These calculated values have been blurred a little, so none is exact

monoclinic HfO2 [P2_1/c], Y_Hf–S_O pair by approximate hybrid DFT (HSE06) (remark: a level of S_O–Y_Hf may be missing) => E(+/-) - E_VBM 2.14 eV